A fitted model's guesses for real and hypothetical materials:

ML-DFT (r2SCAN) gives the dilute limit of Au doping in elemental silver a solution energy E_sol (elemental solute reference) of -0.10 eV.
ML-DFT (r2SCAN) gives zinc hexafluorotitanate (11-26) (R-3, No. 148) (from the bulk band edges) a valence band maximum below the vacuum level of 10.50 eV.
ML-DFT (r2SCAN) gives the Ir3Ru/a-HfO2 interface (remark: a learned potential made the glass; this method failed a lab check) an effective work function (EWF) of 4.66 eV.
ML-r2SCAN+rVV10 with HSE06 band edges gives orthorhombic GeSe(100) with a cubic GaSb(110) overlayer a valence band discontinuity ΔE_v (positive if higher in the film) of 0.37 eV.
ML-r2SCAN+rVV10 gives Pnma LaRhO3(001) on R-3m LiRhO2(0001) (remark: this method failed a lab check) a work of separation per unit area of 1.33 J/m².
ML-DFT (r2SCAN) predicts that non-crystalline (SiO2)0.69(GeO2)0.24(HfO2)0.07 (remark: a learned potential made the glass) has a static relative permittivity of 4.69.
ML-r2SCAN+U+rVV10 predicts that CuPtGe2O7 (1 0 0) (Cmmm, No. 65) has an E_surf of 1.30 J/m².
ML-hybrid DFT (HSE06) predicts that non-crystalline (SrO)0.512(Al2O3)0.19(SiO2)0.298 (remark: a learned potential made the glass) has a predicted electronic band gap taking tail states into account of 5.07 eV.